Surrogate-model predictions

* monoclinic HfO2 (P21/c), I on O's site next to interstitial F: estimated hybrid DFT (HSE06) binding energy (positive if they attract) (I_O(+3) + F_i(+1) → I_O–F_i(+4)) 1.76 eV